These calculated values have been blurred a little, so none is exact.

[approximate r²SCAN] The change in the band discontinuities (Si0.5Ge0.5 minus silicon) for substitutional Pb on Ge or Si sites at the Si0.5Ge0.5/Si(001) interface (2D concentration of 0.84×10¹⁴ atoms per cm²) (remark: the alloy is an ordered stand-in) is about 0.0 eV.
We report the approximate HSE06 change in the band discontinuities (GaP minus silicon) for the GaP/Si(001) heterojunction with Ge replacing an interfacial Si atom (2D concentration of 1.69×10¹⁴ atoms per cm²) as about 0.00 eV.
Within the approximate r²SCAN approximation, the band alignment shift δ(E_Ge − E_Si) for interstitial oxygen at the interface of germanium grown on (110)-oriented silicon (2D concentration of 1.59×10¹⁴ atoms per cm²) takes the value about 0.0 eV.
Property: change in the band discontinuities (Si0.75Ge0.25 minus silicon); system: substitutional Sn on Ge or Si sites at the Si0.75Ge0.25/Si(001) interface (2D concentration of 1.69×10¹⁴ atoms per cm²) (remark: the alloy is an ordered stand-in); approximate r²SCAN value: 0.03 eV.
Approximate r²SCAN | the GaP/Si(001) heterojunction with Pb replacing an interfacial Si atom (2D concentration of 0.84×10¹⁴ atoms per cm²) | change in the band discontinuities (GaP minus silicon) | about 0.1 eV
The approximate r²SCAN change in the band offsets of Al0.25Ga0.75As relative to GaAs for the Al0.25Ga0.75As/GaAs(001) heterojunction with an interfacial N_As defect (2D concentration of 0.78×10¹⁴ atoms per cm²) is 0.03 eV.
Within the approximate r²SCAN approximation, the change in the band offsets of AlAs relative to GaAs for B replacing Al or Ga at the interface of AlAs grown on GaAs(001) (2D concentration of 0.78×10¹⁴ atoms per cm²) takes the value about 0.01 eV.
For In replacing Al or Ga at the interface of Al0.25Ga0.75As grown on GaAs(001) (2D concentration of 0.78×10¹⁴ atoms per cm²), approximate r²SCAN gives the change in the band offsets of Al0.25Ga0.75As relative to GaAs as about 0.01 eV.
In the approximate r²SCAN description of As in place of N at the interface of In0.25Ga0.75N on GaN(0001) (2.85×10¹⁴ per cm²), the change in the band offsets of In0.25Ga0.75N relative to GaN is about -0.1 eV.
Property: change in the band offsets of In0.5Al0.5As relative to In0.5Ga0.5As; system: the In0.5Al0.5As/In0.5Ga0.5As(001) heterojunction with an interfacial Sb_As defect (2D concentration of 0.72×10¹⁴ atoms per cm²); approximate r²SCAN value: about 0.01 eV.
The predicted change in the band discontinuities (GaAs minus germanium) for the GaAs/Ge(110) heterojunction with S replacing an interfacial Ge atom (2D concentration of 1.46×10¹⁴ atoms per cm²) (remark: another sort of site lies lower), using approximate HSE06, is about 0.39 eV.
The approximate r²SCAN number for the band alignment shift δ(E_Ge − E_Si) of interstitial oxygen at the interface of germanium grown on (110)-oriented silicon (2D concentration of 1.59×10¹⁴ atoms per cm²) is 0.01 eV.
